Properties predicted by machine learning for real and hypothetical materials

lutetium carbodiimide in P6322 by ML-r²SCAN shifted to the HSE06 gap with spin–orbit coupling -> ordinary index no at 589 nm (E ⊥ c) 1.77